Approximate values from a learned model for materials that may not exist (not calculations).

[ML-r²SCAN with HSE06 band edges] LaPd5 in contact with GaN(000-1) (remark: this method failed a lab check): electron barrier = 2.05 eV
[ML-r²SCAN with HSE06 band edges] Mg2Er in contact with SiGe(110) (remark: this method failed a lab check; 4f levels left out): electron barrier = 0.55 eV
[ML-r²SCAN with HSE06 band edges] Ta2AlC on Si(111), with segregated Al (remark: this method failed a lab check): electron barrier = 0.41 eV
[ML-r²SCAN with HSE06 band edges] YNi3 in contact with β-Ga2O3(100) (remark: this method failed a lab check): electron barrier = 0.07 eV
[ML-r²SCAN with HSE06 band edges] Ta2C on InGaP2(001) (remark: this method failed a lab check): electron barrier = 0.67 eV
[ML-r²SCAN with HSE06 band edges] Zr3Cu4Si2 in contact with β-Ga2O3(-201) (remark: this method failed a lab check): electron barrier = -0.19 eV
[ML-r²SCAN with HSE06 band edges] TiNi on 3C-SiC(001) (remark: this method failed a lab check): electron barrier = 0.35 eV
[ML-r²SCAN with HSE06 band edges] MoNi4 on 4H-SiC(0001) (remark: this method failed a lab check): electron barrier = 1.54 eV
[ML-r²SCAN with HSE06 band edges] Ta3Au in contact with In2AsP(001) (remark: this method failed a lab check): electron barrier = -0.01 eV
[ML-r²SCAN with HSE06 band edges] VSb2 on InAlP2(001) (remark: this method failed a lab check): electron barrier = 1.19 eV
[ML-r²SCAN with HSE06 band edges] LaZn5 on Si(111) (remark: this method failed a lab check): electron barrier = 0.41 eV
[ML-r²SCAN with HSE06 band edges] LaRh2 in contact with Ge(001) (remark: this method failed a lab check): electron barrier = 0.41 eV
[ML-r²SCAN with HSE06 band edges] HfGa3 on AlN(0001) (remark: this method failed a lab check): electron barrier = 2.45 eV
[ML-r²SCAN with HSE06 band edges] LaPd5 in contact with AlGaSb2(110) (remark: this method failed a lab check): electron barrier = 0.48 eV
[ML-r²SCAN with HSE06 band edges] LaGa2 in contact with AlN(10-10) (remark: this method failed a lab check): electron barrier = 2.50 eV
[ML-r²SCAN with HSE06 band edges] Gd3Si5 on GaN(0001) (remark: this method failed a lab check; 4f levels left out): electron barrier = 0.60 eV
[ML-r²SCAN with HSE06 band edges] MgRh in contact with β-Ga2O3(001) (remark: this method failed a lab check): electron barrier = 0.16 eV
[ML-r²SCAN with HSE06 band edges] HfIr3 on ZnSe(001) (remark: this method failed a lab check): electron barrier = 1.17 eV
[ML-r²SCAN with HSE06 band edges] NiSi2 on 4H-SiC(0001) (remark: this method failed a lab check): electron barrier = 1.10 eV
[ML-r²SCAN with HSE06 band edges] RhSi in contact with Ge(110) (remark: this method failed a lab check): electron barrier = 0.61 eV
[ML-r²SCAN with HSE06 band edges] ScRh in contact with GaN(10-10) (remark: this method failed a lab check): electron barrier = 0.63 eV
[ML-r²SCAN with HSE06 band edges] GdSi2 on ZnO(10-10) (remark: this method failed a lab check; 4f levels left out): electron barrier = -0.29 eV
[ML-r²SCAN with HSE06 band edges] NbIr3 in contact with GaAs(110) (remark: this method failed a lab check): electron barrier = 0.50 eV
[ML-r²SCAN with HSE06 band edges] ScIn3 in contact with GaAs(110) (remark: this method failed a lab check): electron barrier = 0.48 eV
[ML-r²SCAN with HSE06 band edges] VRh in contact with BP(001) (remark: this method failed a lab check): electron barrier = 1.20 eV
[ML-r²SCAN with HSE06 band edges] ZrIr3 in contact with InP(001) (remark: this method failed a lab check): electron barrier = 0.36 eV
[ML-r²SCAN with HSE06 band edges] Zr2Ni in contact with AlGaAs2(001) (remark: this method failed a lab check): electron barrier = 0.78 eV
[ML-r²SCAN with HSE06 band edges] VSn2 on N-terminated diamond(111) (remark: this method failed a lab check): electron barrier = 0.79 eV
[ML-r²SCAN with HSE06 band edges] Fe5Si3 in contact with InAs(110) (remark: this method failed a lab check): electron barrier = -0.55 eV
[ML-r²SCAN with HSE06 band edges] Sr5Si3 in contact with Ge(111) (remark: this method failed a lab check): electron barrier = 0.61 eV
[ML-r²SCAN with HSE06 band edges] Ag3Sn in contact with 6H-SiC(000-1) (remark: this method failed a lab check): electron barrier = 2.40 eV
[ML-r²SCAN with HSE06 band edges] Tl in contact with Ge(001) (remark: this method failed a lab check): electron barrier = 0.69 eV